Machine-learning estimates, not calculations

Task: estimate the ML-estimated r2SCAN result for migration of interstitial antimony in WSe2 in P63/mmc (bulk 2H, charge 0).
Answer: kinetic barrier to long-range diffusion 1.04 eV

Q: What does surrogate r2SCAN give for the Cr_Ag-V_Ag pair in fcc Ag?
A: The hopping barrier for long-range diffusion is 0.63 eV.

Q: What does surrogate HSE06 give for C hopping via vacancies in GaAs in F-43m (zinc-blende, on As's site, paired with a vacancy of As, charge 0)?
A: The migration barrier is 2.62 eV.

Q: What does ML-predicted HSE06 give for S migration by the interstitial mechanism in ZrO2 in P42/nmc (tetragonal, charge +2)?
A: The migration enthalpy is 1.41 eV.

Q: What does estimated HSE06 give for the +2 state of diffusing Cd interstitials in BN in F-43m (zinc-blende)?
A: The migration energy is 1.78 eV.

Q: What does ML-r2SCAN give for Ca_Si bound to a nearest-neighbour Si vacancy, q = -2 in 4H-SiC?
A: The activation energy for migration is 3.75 eV.

Q: What does surrogate r2SCAN give for S(i) [+2] in zinc-blende InP?
A: The migration barrier is 1.26 eV.

Q: What does ML-predicted HSE06 give for Si_int, q = +2 in C (diamond-cubic)?
A: The hopping barrier for long-range diffusion is 3.55 eV.

Q: What does ML-estimated r2SCAN give for Mn_Al with a neighbouring V_Al, q = -4 in AlN (wurtzite)?
A: The hopping barrier for long-range diffusion is 2.35 eV.

Task: estimate the ML-HSE06 result for the +1 state of As_i in ZnS (zinc-blende).
Answer: migration barrier 0.78 eV

Task: estimate the ML-estimated r2SCAN result for interstitial I in the -1 charge state in CaF2 (fluorite-type).
Answer: migration barrier 1.03 eV

Q: What does estimated r2SCAN give for vacancy-assisted Na on Co sites (with V_Co) in CoSi2 (fluorite-type)?
A: The diffusion barrier is 2.61 eV.